Crystal & Symmetry & Functional & Remark & Result \\
\hline
interface between silver(111) and lithium oxide (111) & - & ML-r²SCAN+rVV10 & this method failed a lab check & W_sep 0.56 J/m² \\
Sr3In12NiSn6Pd2 & R-3m & ML-r²SCAN & - & formation energy from the elements -0.33 eV/atom \\
neodymium antimonide (100) [Fm-3m]/Ti2AlN(0001) [P63/mmc] junction & - & ML-r²SCAN+rVV10 & this method failed a lab check & W_sep 2.51 J/m² \\
orthorhombic RhAlO3 & Pnma, No. 62 & ML-r²SCAN & - & r2SCAN high-frequency relative permittivity 6.59 \\